# Approximate values from a learned model for materials that may not exist (not first-principles results)

With ML-HSE06 hybrid DFT, we obtain for a vacant antimony site in Sb2O5 in P212121 (remark: further charges may be stable) a charge-state transition level (0/+) referenced to the VBM of 1.54 eV.

Calculations on magnesium-site aluminum in Ag2MgRuS4 in Pmn21 with ML-HSE06 hybrid DFT (remark: further charges may be stable) yield a charge-state transition level (0/+) referenced to the VBM of 1.14 eV.

Calculations on zirconium-site niobium in La4Zr3O12 in P1 with ML-HSE06 hybrid DFT (remark: further charges may be stable) yield a charge-state transition level (0/+) referenced to the VBM of 3.97 eV.

With ML-r2SCAN+rVV10 with HSE06 band edges, we obtain for silver-site nickel in Ga4Ag2Se7 in I-42d (remark: further charges may be stable) a charge-state transition level (0/+) referenced to the VBM of 0.78 eV.

Calculations on a vacant selenium site in CaLaAgSe3 in Cmcm with ML-HSE06 hybrid DFT (remark: further charges may be stable) yield a charge-state transition level (0/+) referenced to the VBM of 1.15 eV.

With ML-DD-RSH-CAM, we obtain for interstitial H in Cu3CrO6 in P21/c (remark: further charges may be stable) a charge-state transition level (0/+) referenced to the VBM of 1.30 eV.

With ML-r2SCAN+rVV10 with HSE06 band edges, we obtain for a vacant sulfur site in BaS in Fm-3m (remark: further charges may be stable) a charge-state transition level (0/+) referenced to the VBM of 2.95 eV.

With ML-r2SCAN+rVV10 with HSE06 band edges, we obtain for antisite sulfur on the strontium sublattice in SrTb2S4 in Pnma (remark: further charges may be stable; 4f levels left out) a charge-state transition level (0/+) referenced to the VBM of 0.53 eV.

Calculations on oxygen-site indium in Ga4SiO8 in C2/m with ML-HSE06 hybrid DFT (remark: further charges may be stable) yield a charge-state transition level (0/+) referenced to the VBM of 3.55 eV.

With ML-r2SCAN+rVV10 with HSE06 band edges, we obtain for cadmium-site iron in ordered Hg0.5Cd0.5Te in P-4m2 (remark: further charges may be stable) a charge-state transition level (0/+) referenced to the VBM of 0.27 eV.

With ML-DD-RSH-CAM, we obtain for a vacant oxygen site in La2MoO6 in P212121 (remark: further charges may be stable) a charge-state transition level (0/+) referenced to the VBM of 4.67 eV.

Calculations on a vacant nitrogen site in Sr3VN3 in Cmcm with ML-r2SCAN with HSE06 band edges (remark: further charges may be stable) yield a charge-state transition level (0/+) referenced to the VBM of 1.28 eV.

With ML-r2SCAN with HSE06 band edges, we obtain for Li on Zn's site in CdZn3Se4 in P-43m (remark: further charges may be stable) a charge-state transition level (0/+) referenced to the VBM of 0.01 eV.

With ML-DD-RSH-CAM, we obtain for a vacant oxygen site in Ba2HfO4 in I4/mmm (remark: further charges may be stable) a charge-state transition level (0/+) referenced to the VBM of 5.00 eV.

With ML-HSE06 hybrid DFT, we obtain for sulfur-site fluorine in ScPSe3S in P-1 (remark: further charges may be stable) a charge-state transition level (0/+) referenced to the VBM of 0.76 eV.

Calculations on O on F's site in PtF4 in Fdd2 with ML-r2SCAN with HSE06 band edges (remark: further charges may be stable) yield a charge-state transition level (0/+) referenced to the VBM of 0.26 eV.

With ML-HSE06 hybrid DFT, we obtain for germanium-site antimony in Rb9Si8Ge4IrPt2 in P-3m1 (remark: further charges may be stable) a charge-state transition level (0/+) referenced to the VBM of 0.99 eV.

Calculations on yttrium-site zirconium in Y3Al5O12 in Ia-3d with ML-r2SCAN with HSE06 band edges (remark: further charges may be stable) yield a charge-state transition level (0/+) referenced to the VBM of 4.94 eV.

Calculations on gallium-site silicon in MgGa2GeN4 in I-42m with ML-r2SCAN with HSE06 band edges (remark: further charges may be stable) yield a charge-state transition level (0/+) referenced to the VBM of 3.46 eV.

With ML-HSE06 hybrid DFT, we obtain for copper-site magnesium in Cu2SrSiTe2Se2 in P-1 (remark: further charges may be stable) a charge-state transition level (0/+) referenced to the VBM of 1.60 eV.

Calculations on selenium-site arsenic in TeSe2 in R-3m with ML-r2SCAN+rVV10 with HSE06 band edges (remark: further charges may be stable) yield a charge-state transition level (0/+) referenced to the VBM of 0.18 eV.

Calculations on an oxygen interstitial in SrGe(BO3)2 in R-3 with ML-r2SCAN with HSE06 band edges (remark: further charges may be stable) yield a charge-state transition level (0/+) referenced to the VBM of 1.01 eV.

Calculations on Pb on Ge's site in MgGeP2 in I-42d with ML-DD-RSH-CAM (remark: further charges may be stable) yield a charge-state transition level (0/+) referenced to the VBM of 0.26 eV.

With ML-HSE06 hybrid DFT, we obtain for oxygen-site chlorine in YSc3O6 in Ia-3 (remark: further charges may be stable) a charge-state transition level (0/+) referenced to the VBM of 4.86 eV.